# ML estimates for possibly hypothetical materials (not first-principles results)

SrYCuRuO6(010) [Pc, #7]
functional: ML-r²SCAN
IP: 5.47 eV

CaMnCdP2(11-1) [P2_1/m, #11]
functional: ML-r²SCAN
IP: 4.00 eV

Cs3SmSb2(110) [P-43m, #215]
functional: ML-r2SCAN+rVV10
remark: 4f levels left out
IP: 2.40 eV

Rb2CuAlP2(010) [Ibam, #72]
functional: ML-r²SCAN
IP: 1.21 eV

Lu3AlCuHO7(410) [Pnma, #62]
functional: ML-r²SCAN
IP: 4.72 eV

Mg4BAsSe4(10-10) [P6_3mc, #186]
functional: ML-r2SCAN+rVV10
IP: 5.12 eV

Y2FeO4(110) [I4/mmm, #139]
functional: ML-r²SCAN
IP: 4.08 eV

chromium germanium tritelluride(0001) [R-3, #148]
functional: ML-r2SCAN+rVV10
IP: 5.30 eV